compound	space group	system	functional	remark	ionisation energy [eV]
Y12Lu8Te10N10O5	P21	(100) surface	ML-r²SCAN+rVV10	-	4.60
Ba3Se2Te	P-3m1	(11-21) surface	ML-r²SCAN+rVV10	-	4.42
triclinic gallium aluminum vanadium oxide Ga₂AlV₃O₁₂	P1̄	(021̄) surface	ML-r²SCAN	-	7.66
orthorhombic ZnGeN₂	Pmc2₁	(010) surface	ML-r²SCAN	-	5.49
rhombohedral calcium zirconium fluoride CaZrF₆	R3̄	(101̄1) surface	ML-r²SCAN+rVV10	-	9.56
orthorhombic ordered Rb₀.₅KLi₀.₅AlSi	P2₁2₁2₁	(010) surface	ML-r²SCAN	-	2.05
monoclinic Bi₂AsS₂	C2/m	(201̄) surface	ML-r²SCAN	-	4.28
HfTiSiO6	P21212	(011) surface	ML-r²SCAN	-	7.62
monoclinic AsSeBr	P2₁/c	(102̄) surface	ML-r²SCAN+rVV10	-	6.02
orthorhombic Mg₃(BO₃)₂	Pnnm	(011) surface	ML-r²SCAN+U	-	6.62
SrAgAsS3	P213	(110) surface	ML-r²SCAN+rVV10	-	5.44
monoclinic lead scandium zirconium sulfide PbSc₂ZrS₆	C2/m	(151) surface	ML-r²SCAN+rVV10	-	5.98
trigonal La₆TiGe₂S₁₄	P3	(101̄1) surface	ML-r²SCAN+D4	-	4.17
cubic cesium bismuth copper sulfide Cs₂BiCu₃S₄	P2₁3	(201) surface	ML-r²SCAN	-	3.79
cubic ordered Ca₀.₅Sr₀.₅ReO₃	Fm3̄m	(211) surface	ML-r²SCAN	-	3.94
PdHf7O16	C2/c	(010) surface	ML-r²SCAN	-	7.10
tetragonal sodium zinc gallium sulfide NaZn₂GaS₄	I4̄2m	(001) surface	ML-r²SCAN	-	5.76
rhombohedral neodymium samarium sulfide NdSmS₃	R3̄	(011̄2) surface	ML-r²SCAN+rVV10	4f levels left out	5.44
triclinic SrCaLaSbO₆	P1̄	(101̄) surface	ML-r²SCAN+rVV10	-	5.28
clinopyroxene CaFeSi₂O₆	-	(110) surface	ML-r²SCAN+U	-	5.12
monoclinic calcium chromium technetium oxide Ca₂CrTc₂O₁₂	C2/c	(100) surface	ML-r²SCAN	-	7.93
orthorhombic calcium magnesium oxide CaMgO₂	Pnma	(101) surface	ML-r²SCAN	-	4.26
orthorhombic ZnLu₃As₃Se	Pmn2₁	(010) surface	ML-r²SCAN	-	4.74
hexagonal aluminum telluride Al₂Te₃	P6₁	(112̄0) surface	ML-r²SCAN+rVV10	-	5.56